Estimates, from a fitted model

Columns: ML-estimated fundamental gap [eV]; ML-estimated enthalpy of formation from the elements [eV/atom]; ML-estimated mean atomic volume [Å³/atom]; ML-estimated static dielectric constant ε(0)
Rb$_{2}$HgHfTe$_{4}$ (rubidium mercury hafnium telluride) = 1.47 -0.9 36.3 11.6
RbSmHgS$_{3}$ (rubidium samarium mercury sulfide) = 2.97 -1.5 27.0 13.5
Eu4P2O (space group I4/mmm) = 0.71 -1.9 25.4 22.6
Cd$_{0.6}$Mn$_{0.4}$Te (cadmium manganese telluride) = 1.89 -0.50 32.0 11.4
Na$_{2}$SiTeO$_{6}$ = 4.47 -2.1 11.59 8.9
LiTi$_{2}$ZnPS$_{8}$ = 1.78 -1.1 20.6 13.6
Lu0.74Yb0.26VO4 = 3.64 -3.2 12.95 10.9
Bi$_{2}$CoO$_{6}$Sn = 1.83 -1.5 13.18 31.0
Ag$_{2.94}$Na$_{0.06}$SBr = 1.18 -0.27 22.1 15.3
SrAg$_{4}$(GaS$_{3}$)$_{2}$ = 2.21 -0.77 21.8 11.3
Sr2CuMo0.98W0.02O6 = 1.91 -2.4 12.32 23.3
V$_{4}$Te$_{3}$O$_{4}$ = 0.30 -1.6 16.40 18.0
PdSiSe$_{3}$ = 1.58 -0.48 23.7 9.8
La$_{0.8}$Tm$_{0.2}$CrO$_{3}$ (lanthanum thulium chromium oxide) = 2.95 -3.2 11.68 23.0
Li0.2Zn0.8Ge1.38Ga0.62N3 = 3.22 -0.48 11.58 9.8
Cs2Li2TiS4 = 3.09 -1.6 27.2 7.7
Zn0.93Mo0.07S = 3.11 -1.0 19.92 9.2
NaSi$_{0.06}$Ge$_{0.94}$ = 1.27 -0.18 25.5 16.6
BaHgSe$_{4}$Si = 2.71 -1.1 28.9 12.3
magnesium germanium arsenide = 1.49 -0.34 24.3 12.2
EuHgGeS$_{4}$ = 2.35 -1.0 24.2 12.4
Ca$_{2}$Al$_{2}$NF$_{7}$ = 7.07 -3.7 12.77 8.8
Cd4As2O3 = 1.09 -0.9 18.03 20.1
O3Sn0.27V1.73 (space group R-3c) = 0.44 -2.5 10.24 21.1